Machine-learning estimates, not calculations

ML-estimated HSE06 gives the vacancy-Ag pair (V_O–Ag_Si) in HfSiO4 in I4_1/amd (remark: shallow levels aren't counted) a transition level above valence band (+2/+1) of 0.44 eV.

surrogate HSE06 gives the Bi-B pair (Bi_Si–B_C) in 4H-SiC (remark: shallow levels aren't counted) a transition level above valence band (0/-2) of 3.07 eV.

ML-predicted HSE06 predicts that Se on N's site next to Sn on Al's site in wurtzite AlN in P63mc (remark: shallow levels aren't counted) has a transition level above valence band (+2/0) of 3.58 eV.

ML-estimated HSE06 predicts that the Mn-Co pair (Mn_i–Co_i) in monoclinic HfO2 (remark: shallow levels aren't counted) has a transition level above valence band (+2/+1) of 3.25 eV.

estimated HSE06 gives C on N's site next to C on N's site in β-Si3N4 in P63/m (remark: shallow levels aren't counted) a transition level above valence band (0/-1) of 2.59 eV.

ML-HSE06 gives the Zn-Al pair (Zn_Si–Al_Si) in Si (remark: shallow levels aren't counted) a transition level above valence band (0/-1) of 0.28 eV.

ML-predicted HSE06 gives a complex of vanadium in an interstitial position and a Mg-on-O antisite in MgO (remark: shallow levels aren't counted) a transition level above valence band (+4/+3) of 2.82 eV.

ML-predicted HSE06 predicts that In on Si's site next to interstitial Mn in ZrSiO4 in I41/amd (remark: shallow levels aren't counted) has a transition level above valence band (+2/+1) of 2.19 eV.

ML-HSE06 predicts that the C-Cu pair (C_i–Cu_Ga) in GaAs (remark: shallow levels aren't counted) has a transition level above valence band (-1/-2) of 0.96 eV.

ML-HSE06 gives the H-vacancy pair (H_i–V_O) in alpha-quartz SiO2 (remark: shallow levels aren't counted) a transition level above valence band (+3/+1) of 1.3 eV.

ML-predicted HSE06 gives the Ga-Hf pair (Ga_i–Hf_Ga) in GaN (remark: shallow levels aren't counted) a transition level above valence band (+4/+2) of 1.52 eV.

ML-estimated HSE06 gives C on Al's site next to Sr on Al's site in alpha-Al2O3 in R-3c (remark: shallow levels aren't counted) a transition level above valence band (+1/0) of 1.23 eV.

surrogate HSE06 gives the Cr-Mo pair (Cr_i–Mo_Zr) in baddeleyite (ZrO2) (remark: shallow levels aren't counted) a transition level above valence band (-1/-2) of 4.87 eV.

surrogate HSE06 predicts that Sb on Be's site next to interstitial Cr in wurtzite BeO in P63mc (remark: shallow levels aren't counted) has a transition level above valence band (-1/-2) of 8.37 eV.

ML-HSE06 gives the Re-C pair (Re_La–C_La) in hexagonal La2O3 in P-3m1 (remark: shallow levels aren't counted) a transition level above valence band (+3/+2) of 3.23 eV.

estimated HSE06 gives the P-Fe pair (P_Ga–Fe_Ga) in monoclinic Ga2O3 (remark: shallow levels aren't counted) a transition level above valence band (+1/-1) of 4.1 eV.